Predictions of a model fitted to DFT for real and hypothetical materials

Formula  Space group  Functional  Valence band DOS mass [m0]
GaMo2UO8  F222  ML-DFT-r2SCAN  5
Mg$_2$O$_5$W  C2/c  ML-DFT-r2SCAN  5